Estimated by a model fitted to DFT

a RuAl(110) coating on O-terminated PdCoO2(0001) was studied in ML-estimated r2SCAN+rVV10 (remark: this method has passed no lab check, and failed one on pairs that react), where its separation work equals 3.73 J/m2.
Within ML-estimated r2SCAN+rVV10, the rhombohedral Ni3S2(10-11)/cubic CsBr(110) interface (remark: this method failed a lab check: work of separation) is found to have an ideal work of separation (W_sep) of 0.36 J/m2.
the rhombohedral CaPdF6(10-11)/tetragonal RbAlF4(001) interface was studied in ML-estimated r2SCAN+rVV10, where its ideal work of separation (W_sep) equals 0.36 J/m2.
the MAX-phase Ti2GaN(10-11)/hexagonal Nb2GaC(0001) interface was studied in ML-estimated r2SCAN+rVV10, where its ideal work of separation (W_sep) equals 4.19 J/m2.